Estimates, from a fitted model

# ML-estimated high-frequency dielectric constant; ML-estimated atomic volume [Å³]
Mg₂GaVN₄ 5.5, 11.8
Ta₂NiPb₃O₉ 5.8, 13.2
TmTbO₃ 3.89, 13.9
Sr₂.₉₉Ba₀.₀₁WO₆ 3.94, 14.7
RbSbTiO₅ 3.70, 14.8
SrCl₀.₅Br₁.₅ 3.14, 31
ScReO₄ 7.9, 11.3
RhO₃ 11.3, 11.0